Machine-learning estimates, not calculations

Task: estimate the ML-estimated r²SCAN+rVV10 result for I41/amd Mo2N(001) on Pmmn Cu3Al(021).
Answer: separation work 2.8 J/m2